Machine-learning estimates, not calculations

Ta5Si3(101) on Pd2B(110) by estimated r2SCAN+rVV10 → work of separation 3.6 J/m²
NiAs(10-11) on TiSi2(001) (Cmcm) by estimated r2SCAN+rVV10 → work of separation 2.75 J/m²
LiC(101) on ZnGeN2(100) by estimated r2SCAN+rVV10 → work of separation 1.06 J/m²
Pd(111) on Rh2O3(001) by estimated r2SCAN+rVV10 (remark: this method failed a lab check: work of separation) → work of separation 2.4 J/m²